Estimates, from a fitted model

# ML-estimated band gap E_g [eV]; ML-estimated formation enthalpy [eV atom⁻¹]; ML-estimated volume per atom [Å³]; ML-estimated thermal conductivity [W/(m K)]
SHf(AgO3)2 3.59 -1.80 13.0 1.14
PbSe0.98Br0.02 0.26 -0.50 29 1.54
Rb2EuSiO4 2.78 -2.82 18.0 1.91
monoclinic BaLu(O2)2 (C2) 3.88 -2.72 15.0 2.07
BaLiAs 1.31 -1.11 27 2.04
Cr5Nd2.7O12Sm0.3 2.71 -2.94 11.5 3.29
Zn0.2Mn0.8Ga2Se4 2.51 -0.79 25 2.41
Al0.99Hg0.01Sb0.99Te0.01 1.63 -0.25 29 20.8